Machine-learning estimates, not calculations

Formula	Symmetry	System	Method	Remark	Result
alpha-alumina	R-3c, rhombohedral	Fe_Al–N_O	estimated HSE06	shallow levels aren't counted	transition level above valence band (+3/+2) 0.92 eV
monoclinic hafnium oxide	-	Lu_Hf–Te_O	estimated HSE06	-	binding energy (positive if they attract) (Lu_Hf(-1) + Te_O(+4) → Lu_Hf–Te_O(+3)) 1.41 eV
3C-SiC	F-43m	Cl on C's site next to Pt on C's site	ML-predicted HSE06	shallow levels aren't counted	transition level above valence band (+3/+2) 0.76 eV
wurtzite AlN	P63mc	Li on Al's site next to Si on N's site	ML-HSE06	-	binding energy (positive if they attract) (Li_Al(0) + Si_N(+3) → Li_Al–Si_N(+3)) 6.05 eV